Estimated by a model fitted to DFT

- Pm-3m TmIn3 (100) with an Im-3m Fe (110) overlayer: ML-estimated r2SCAN+rVV10 work of separation per unit area 2.45 J/m^2
- Cmcm Pd3Te2 (010) with a Fm-3m Co2FeAl (110) overlayer: ML-estimated r2SCAN+rVV10 work of separation per unit area 2.64 J/m^2
- I41/amd Mo2N (100) with a Fm-3m Pd (110) overlayer: ML-estimated r2SCAN+rVV10 work of separation per unit area 3.55 J/m^2
- Cc Cu2GeS3 (010) with a R-3m Sb (0001) overlayer: ML-estimated r2SCAN+rVV10 (remark: this method failed a lab check: work of separation) work of separation per unit area 0.45 J/m^2
- P42/mnm GeO2 (110) with a P4/mcc TaTe4 (100) overlayer: ML-estimated r2SCAN+rVV10 (remark: this method failed a lab check: work of separation) work of separation per unit area 0.47 J/m^2
- P-6m2 WC(11-20) on Pnnm FeAs2(010): ML-estimated r2SCAN+rVV10 (remark: this method failed a lab check: work of separation) work of separation per unit area 3.68 J/m^2
- Fm-3m CaF2 (110) with a Pnma CaSnO3 (010) overlayer: ML-estimated r2SCAN+rVV10 work of separation per unit area 1.19 J/m^2
- Pnma MoO3 (100) with a Fm-3m PtIn2 (110) overlayer: ML-estimated r2SCAN+rVV10 (remark: this method failed a lab check: work of separation) work of separation per unit area 0.75 J/m^2
- Fd-3m LiZn (110) with a P42/mnm RuO2 (100) overlayer: ML-estimated r2SCAN+rVV10 work of separation per unit area 3.01 J/m^2
- B-terminated MoB2 (0001) (rhombohedral MoB2 type)–Rh (111) interface: ML-estimated r2SCAN+rVV10 (remark: this method has passed no lab check, and failed one on pairs that react) interface separation energy 4.8 J/m^2
- Pnma SrZrO3(001) on Pm-3m CsPbCl3(100): ML-estimated r2SCAN+rVV10 work of separation per unit area 0.87 J/m^2
- Cmcm TiSi2 (010) with a Pnma Co2Si (001) overlayer: ML-estimated r2SCAN+rVV10 work of separation per unit area 4.49 J/m^2
- P-31m CdAs2O6 (10-10) with a Pm-3m NbO (100) overlayer: ML-estimated r2SCAN+rVV10 (remark: this method failed a lab check: work of separation) work of separation per unit area 4.67 J/m^2
- Pm-3m ZrRh3(100) on Fm-3m Th(100): ML-estimated r2SCAN+rVV10 work of separation per unit area 4.63 J/m^2
- P-3m1 CaMg2Sb2 (0001) with an Im-3m Nb (111) overlayer: ML-estimated r2SCAN+rVV10 (remark: this method failed a lab check: work of separation) work of separation per unit area 2.52 J/m^2
- Fm-3m LaSe (100) with a Pmmn CuTe (001) overlayer: ML-estimated r2SCAN+rVV10 work of separation per unit area 1.17 J/m^2